Machine-learning estimates, not calculations

zinc-blende GaAs, Al_Ga-K_i complex | ML-predicted HSE06 | binding energy (positive if they attract) (Al_Ga(0) + K_i(+1) → Al_Ga–K_i(+1)): 0.02 eV
diamond-cubic Ge [Fd-3m], K_i interstitial beside a sulfur atom occupying a germanium site | ML-predicted HSE06 (remark: shallow levels aren't counted) | +1/0 ionization level above the VBM: 0.74 eV
zincite (ZnO), calcium on the zinc site paired with a vacancy on the zinc site | ML-estimated HSE06 | energy released by the reaction Ca_Zn(0) + v_Zn(-1) → Ca_Zn–v_Zn(-1): 0.35 eV
zinc-blende SiGe [F-43m], nearest-neighbor pair of P on the Ge site and a Cu_Ge substitution, an ordered alloy | ML-HSE06 | complex binding energy for total charge -2: 0.92 eV
SiC, +2 state of Hf on interstitial sites, 4H | ML-predicted r2SCAN | migration barrier: 2.28 eV
tetragonal SrTiO3 [I4/mcm], Zr occupying one Sr site as a nearest neighbour of the Mg-on-Ti substitution | ML-estimated HSE06 (remark: shallow levels aren't counted) | E_C − ε(0/-1): 0.11 eV
Nb, He interstitial, bcc | surrogate r2SCAN | migration barrier: 0.09 eV
monoclinic ZrO2, B-on-Zr substitution with the F_O substitutional defect as its nearest neighbour | estimated HSE06 (remark: shallow levels aren't counted) | transition level above valence band (-1/-2): 4.95 eV
α-Al2O3, one As atom in place of a host Al atom immediately neighbouring the Ca_Al substitutional defect | ML-HSE06 | binding energy (positive if they attract) (Fermi level at the conduction band's bottom): -0.53 eV
bixbyite In2O3, nearest-neighbor pair of an O_i interstitial and a vacant In site | ML-HSE06 | pair binding energy at total charge +1: 2 eV
GeO2, C interstitial [+4], rutile | surrogate r2SCAN | migration barrier: 1.23 eV
TiC [Fm-3m], La hopping via vacancies, rock-salt, on Ti's site, paired with a vacancy of Ti | ML-predicted r2SCAN | kinetic barrier to long-range diffusion: 5.18 eV
β-Si3N4, substitutional Zr on the Si site immediately neighbouring H at an interstitial site | ML-HSE06 | binding energy (positive if they attract) (Zr_Si(0) + H_i(+1) → Zr_Si–H_i(+1)): 0.31 eV
zinc-blende InP, -2 state of the S_P–V_P complex | ML-r2SCAN | migration barrier: 2.37 eV
monoclinic HfO2, nearest-neighbour pair of the N_O substitutional defect and Si on the O sublattice | ML-estimated HSE06 (remark: shallow levels aren't counted) | -1/-3 level, VBM-referenced: 4.07 eV
hexagonal GaN, Li_i interstitial beside Re at a Ga site | ML-predicted HSE06 | energy released by the reaction Re_Ga(+3) + Li_i(+1) → Re_Ga–Li_i(+4): -1.41 eV
HfSiO4 [I41/amd], P in place of one Si atom paired with Y in place of one Si atom | estimated HSE06 | binding energy (positive if they attract) (between neutral defects): 6.07 eV
cubic diamond (C), Ge on C's site next to interstitial Cr | ML-HSE06 | neutral-state association energy: 0.86 eV
hexagonal BN, Re_B substitution beside C at a N site | ML-predicted HSE06 (remark: shallow levels aren't counted) | (+1/0) level measured from the valence band maximum: 3.37 eV
diamond cubic Si [Fd-3m], Pd substituting for Si next to Pt substituting for Si | ML-HSE06 | binding energy associated with Pd_Si(0) + Pt_Si(-1) → Pd_Si–Pt_Si(-1): 1.23 eV
HfZrO4 [Pc], interstitial Sc diffusion, ordered ferroelectric, charge +3 | ML-estimated r2SCAN | rate-limiting migration barrier: 2.43 eV
alpha-quartz SiO2 [P3221], 1NN complex of the S-on-O substitution with Sr on the Si sublattice | estimated HSE06 (remark: shallow levels aren't counted) | ε(+2/+1) referenced to the valence band edge: 1.69 eV
CaF2 [Fm-3m], interstitial Li next to interstitial O | ML-HSE06 (remark: shallow levels aren't counted) | location of ε(0/-1) above the valence band edge: 4.24 eV
β-Ga2O3 [C2/m], C_i interstitial next to a Cr_i interstitial | estimated HSE06 (remark: shallow levels aren't counted) | transition level above valence band (+2/+1): 2.96 eV
sphalerite (ZnS), Cl_S substitution paired with W replacing a Zn atom | surrogate HSE06 | binding energy of the neutral pair: 1.31 eV
rock-salt MgO, Mg at an interstitial site and substitutional C on the O site side by side | estimated HSE06 (remark: shallow levels aren't counted) | transition level above valence band (+8/+6): 0.42 eV
rutile SnO2, Ag-on-Sn substitution directly beside substitutional Zn on the Sn site | ML-HSE06 | pair binding energy for a Fermi level at mid-gap: 0.64 eV
wurtzite AlN [P63mc], As on N's site next to As on N's site | ML-predicted HSE06 | complex binding energy, As_N(+1) + As_N(+1) → As_N–As_N(+2): 1.31 eV
hexagonal La2O3, complex of Mg at a site normally held by La and a vacancy left by a missing La atom at nearest-neighbour separation | ML-predicted HSE06 (remark: shallow levels aren't counted) | position of the -1/-2 level above the VBM: 1.21 eV
Si2N2O [Cmc21], Mg at a site normally held by Si immediately neighbouring a single O atom replacing N | surrogate HSE06 | binding energy (positive if they attract) (Mg_Si(-2) + O_N(+1) → Mg_Si–O_N(-1)): 3.07 eV
CuAu-I ordered InGaAs2 [P-4m2], Ga substituting for As paired with Sr substituting for Ga, an ordered alloy | ML-predicted HSE06 (remark: shallow levels aren't counted) | location of ε(0/-1) above the valence band edge: 0.5 eV
2H-MoS2 [P63/mmc], nearest-neighbour pair of Mo at an interstitial site and one Ni atom in an interstitial position | surrogate HSE06 (remark: shallow levels aren't counted) | location of ε(+1/0) above the valence band edge: 1.12 eV